monoclinic Ge2 Hf1 S6(001) (P2/m), from the bulk band edges
functional: ML-hybrid DFT (HSE06)
valence band maximum below the vacuum level: 6.88 eV